Machine-learning estimates, not calculations

Formula	Symmetry	Case	Theory	Remark	Result
baddeleyite-type HfO2	-	Ba_Hf-Mo_Hf	ML-estimated HSE06	-	binding energy (positive if they attract) (Ba_Hf(-2) + Mo_Hf(+2) → Ba_Hf–Mo_Hf(0)) 1.34 eV
CuAu-I ordered InGaAs2	P-4m2	Ni on Ga's site next to a vacancy of In, an ordered alloy	ML-estimated HSE06	-	binding energy (positive if they attract) (Ni_Ga(-1) + v_In(-1) → Ni_Ga–v_In(-2)) -0.02 eV
Si2N2O	#36	Na_Si-Co_i	surrogate HSE06	shallow levels aren't counted	transition level above valence band (-1/-2) 2.81 eV
zinc-blende GaAs	#216	Al_Ga-C_Ga	ML-estimated HSE06	-	binding energy (positive if they attract) (between neutral defects) 0.05 eV
h-BN	P63/mmc	Br on N's site next to Na on B's site	ML-HSE06	shallow levels aren't counted	transition level above valence band (+1/0) 2.39 eV
cassiterite (SnO2)	-	Se_O-Na_i	estimated HSE06	-	binding energy (positive if they attract) (Se_O(+2) + Na_i(+1) → Se_O–Na_i(+3)) -0.4 eV
4H-SiC	P63mc	Cl on C's site next to F on C's site	surrogate HSE06	shallow levels aren't counted	transition level above valence band (0/-1) 2.91 eV
cuprite (Cu2O)	-	copper-site magnesium adjacent to a vanadium interstitial	estimated HSE06	-	binding energy (positive if they attract) (Mg_Cu(0) + vanadium_i(+1) → Mg_Cu–vanadium_i(+1)) 1.07 eV
ceria (CeO2)	Fm-3m	As on O's site next to Nb on Ce's site	ML-estimated HSE06	-	binding energy (positive if they attract) (As_O(-1) + Nb_Ce(0) → As_O–Nb_Ce(-1)) 1.09 eV
2H-MoS2	-	Br_S-Cl_i	ML-HSE06	-	binding energy (positive if they attract) (Br_S(+1) + Cl_i(-1) → Br_S–Cl_i(0)) 0.61 eV
diamond (C)	-	Nb_C-C_i	ML-HSE06	-	binding energy (positive if they attract) (between neutral defects) 4.08 eV
zinc-blende InP	-	Ti_In-V_P	ML-predicted HSE06	-	binding energy (positive if they attract) (Ti_In(0) + v_P(-1) → Ti_In–v_P(-1)) 0.46 eV